Estimates, from a fitted model

For each compound: ML-estimated compression modulus [GPa]; ML-estimated highest phonon frequency [cm⁻¹]; ML-estimated formation energy [eV/atom]; ML-estimated Debye temperature [kelvin]
LuCuGe = 101 221 -0.64 330
TbTe12 = 27.4 166 -0.24 156
orthorhombic TeSe2 (Fdd2, orthorhombic) = 18.9 217 -0.02 159
BaHo2SrO5 = 113 626 -3.6 368
orthorhombic Fe0.08Co0.92P (Pnma, orthorhombic) = 188 461 -0.55 563
Cr3PCl2O6 = 77 979 -2.2 454
Y0.15Hf0.85PtSi = 194 383 -1.1 334
MnTe2S4 = 21.8 381 -0.28 189